# Learned estimates of DFT results for known or invented materials (not first-principles results)

Ca2YTiO5 (Cc) was studied in ML-r2SCAN+U, where its predicted hydrostatic deformation potential of the lowest direct gap (dE/d ln V) equals 2.3 eV.

InNbS2 (P-6m2) was studied in ML-DFT (r2SCAN), where its avg. Im ε_inter for λ from 800 to 2500 nm equals 19.

Within ML-DFT (r2SCAN), La2Zr2O5Se2 (I4/mmm) is found to have a c_V(298 K) of 0.34 kJ/(kg K).

Sr2Zn2In3 (C2/m) was studied in ML-DFT (r2SCAN), where its DOS at E_F with SOC equals 0.46 per eV per atom.